According to ML-HSE06, the (100) surface of ordered Na<sub>1.5</sub>Li<sub>0.5</sub>O<sub>5</sub> (P4mm) (from the bulk band edges) has an ionization energy of 6.11 eV.

At the ML-HSE06 level, the (110) surface of CuAl2O4 (Fd-3m) (from the bulk band edges) shows an ionization energy of 7.13 eV.

At the ML-r2SCAN level, the (01-12) surface of ScRhF<sub>6</sub> (R-3) (from the bulk band edges) shows an ionization energy of 8.05 eV.

According to ML-HSE06, the (100) surface of KLiAgSbS4 (I-4) (from the bulk band edges) has an ionization energy of 6.21 eV.

According to ML-r2SCAN+rVV10, the (011) surface of K<sub>2</sub>ReOCl<sub>5</sub> (Pnma) (from the bulk band edges) has an ionization energy of 5.21 eV.

According to ML-r2SCAN, the (110) surface of CdZnBe<sub>3</sub>S<sub>5</sub> (P1) (from the bulk band edges) has an ionization energy of 6.35 eV.

At the ML-r2SCAN level, the (001) surface of zinc metaborate (ZnB2O4) (No. 62) (from the bulk band edges) shows an ionization energy of 7.70 eV.

At the ML-HSE06 level, the (110) surface of MnGa<sub>2</sub>O<sub>4</sub> (Fd-3m) (from the bulk band edges) shows an ionization energy of 6.64 eV.

At the ML-HSE06 level, the (20-1) surface of La<sub>3</sub>YAu<sub>20</sub>S<sub>16</sub> (P2<sub>1</sub>/m) (from the bulk band edges) shows an ionization energy of 6.08 eV.

According to ML-HSE06, the (10-2) surface of GeTaN<sub>3</sub> (P2<sub>1</sub>/m) (from the bulk band edges) has an ionization energy of 6.81 eV.

According to ML-HSE06, the (130) surface of RbSc<sub>2</sub>CuS<sub>4</sub> (Cmcm) (from the bulk band edges) has an ionization energy of 4.67 eV.

According to ML-HSE06, the (100) surface of Zn2Ge3O8 (C2/m) (from the bulk band edges) has an ionization energy of 7.40 eV.

At the ML-HSE06 level, the (100) surface of Ra<sub>2</sub>HfF<sub>8</sub> (Pnma) (from the bulk band edges) shows an ionization energy of 8.98 eV.

At the ML-r2SCAN+U level, the (20-1) surface of ordered Hf<sub>0.5</sub>Ti<sub>0.5</sub>O<sub>2</sub> (P2<sub>1</sub>/c) (from the bulk band edges) shows an ionization energy of 7.86 eV.

At the ML-HSE06 level, the (010) surface of Cs<sub>2</sub>U<sub>2</sub>O<sub>7</sub> (P2<sub>1</sub>/c) (from the bulk band edges) shows an ionization energy of 4.75 eV.

According to ML-r2SCAN, the (10-2) surface of AgNi(SeO<sub>4</sub>)<sub>2</sub> (P-1) (from the bulk band edges) has an ionization energy of 7.77 eV.

According to ML-HSE06, the (010) surface of ZnLuF<sub>5</sub> (C2/c) (from the bulk band edges) has an ionization energy of 10.08 eV.

According to ML-r2SCAN+rVV10, the (0001) surface of CdGa<sub>4</sub>P<sub>4</sub>Se (R3m) (from the bulk band edges) has an ionization energy of 4.68 eV.

According to ML-r2SCAN, the (001) surface of Sr<sub>2</sub>P<sub>2</sub>Se<sub>6</sub> (P2<sub>1</sub>/c) (from the bulk band edges) has an ionization energy of 5.71 eV.

At the ML-HSE06 level, the (110) surface of NaSrBiSe<sub>3</sub> (P2<sub>1</sub>/m) (from the bulk band edges) shows an ionization energy of 5.03 eV.

According to ML-r2SCAN+rVV10, the (110) surface of Gd3Al5O12 (Ia-3d) (from the bulk band edges) has an ionization energy of 7.02 eV.

At the ML-r2SCAN level, the (001) surface of Ca<sub>2</sub>BiV<sub>3</sub>O<sub>11</sub> (P-1) (from the bulk band edges) shows an ionization energy of 6.87 eV.

At the ML-r2SCAN level, the (10-2) surface of Ca<sub>2</sub>B<sub>6</sub>O<sub>11</sub> (P2<sub>1</sub>/c) (from the bulk band edges) shows an ionization energy of 6.99 eV.

According to ML-HSE06, the (10-10) surface of MgTe (P6<sub>3</sub>mc) (from the bulk band edges) has an ionization energy of 6.49 eV.

At the ML-r2SCAN+U+rVV10 level, the (10-10) surface of NaNiBr<sub>3</sub> (P6<sub>3</sub>/mmc) (from the bulk band edges) shows an ionization energy of 6.55 eV.

At the ML-r2SCAN level, the (100) surface of Ca<sub>2</sub>Pb<sub>3</sub>O<sub>8</sub> (C2/m) (from the bulk band edges) shows an ionization energy of 4.90 eV.

At the ML-r2SCAN level, the (100) surface of Ba<sub>12</sub>SrO<sub>6</sub>(O<sub>2</sub>)<sub>7</sub> (I4/mmm) (from the bulk band edges) shows an ionization energy of 3.30 eV.

At the ML-HSE06 level, the (-111) surface of NaCeP<sub>2</sub>S<sub>6</sub> (P-1) (from the bulk band edges) shows an ionization energy of 6.52 eV.

At the ML-r2SCAN level, the (0001) surface of Zn<sub>4</sub>In<sub>2</sub>O<sub>7</sub> (P6<sub>3</sub>/mmc) (from the bulk band edges) shows an ionization energy of 5.91 eV.

At the ML-r2SCAN level, the (20-1) surface of BiAsS<sub>4</sub> (P2<sub>1</sub>) (from the bulk band edges) shows an ionization energy of 6.26 eV.

At the ML-r2SCAN+rVV10 level, the (100) surface of C2H10CdCl4N2 (P21/c) (from the bulk band edges) shows an ionization energy of 7.42 eV.

At the ML-r2SCAN level, the (101) surface of Mg6Fe2Ge2O13 (Pnma) (from the bulk band edges) shows an ionization energy of 5.79 eV.